All values below are estimates from a machine-learned model of what the named method would give, not calculations or measurements. Some random noise has been added.

The ML-predicted r2SCAN result for the minimum segregation energy (interface minus semiconductor interior, at the most favourable site) of substitutional Si on the Ge site sitting between the VSi2 film and the Ge(111) surface (remark: an idealized interface) is 0.2 eV.
ML-predicted r2SCAN puts the interface segregation energy (lowest-energy interface site minus semiconductor bulk site) for an interface between alpha-FeSi2 and Si(001) containing one Ta atom in an interstitial position (remark: an idealized interface) at about -2.26 eV.
Going by ML-predicted r2SCAN, the interface segregation energy (referenced to the dopant inside the semiconductor, negative if the best interface site attracts it) for a single W interstitial at the Yb/Si(001) interface (remark: an idealized interface) should be -0.9 eV.
Q: What is the ML-predicted r2SCAN segregation energy (final minus initial energy as the dopant leaves the semiconductor interior for the best interface site) for the Na_i defect at the buried interface of Sn (white tin)-covered SiGe(110) (remark: an idealized interface)? A: about -1.02 eV.
The ML-predicted r2SCAN value of the dopant segregation energy (best interface site relative to the semiconductor interior, negative if the interface is preferred) for N on the Si sublattice at the plane of contact between YRh2 (relaxed from COD 1537870) and Si(001) (remark: an idealized interface) is about -2.4 eV.
The predicted interfacial segregation energy for an interstitial F atom at the interface of Si(111) with an overlayer of ZrIr3 (remark: an idealized interface), using ML-predicted r2SCAN, is about -2.0 eV.
For the Zn_i defect at the buried interface of CoAl (CsCl type)-covered Si(001) (remark: an idealized interface), the ML-predicted r2SCAN dopant segregation energy (best interface site relative to the semiconductor interior, negative if the interface is preferred) is about -1.97 eV.
At the ML-predicted r2SCAN level, the dopant segregation energy (best interface site relative to the semiconductor interior, negative if the interface is preferred) for S on the Si sublattice sitting between the Cr3Si film and the SiGe(110) surface (remark: an idealized interface) is about -2.1 eV.
If ML-predicted r2SCAN is used for Co at an interstitial site at the Y3Si5/SiGe(001) interface (remark: an idealized interface), the resulting segregation energy is about -1.6 eV.
Applied to one Na atom in an interstitial position located at the Si(001)/RhSb boundary (remark: an idealized interface), ML-predicted r2SCAN gives the bulk-to-interface transfer energy (dopant energy at the best interface site minus that in the semiconductor) as -1.39 eV.
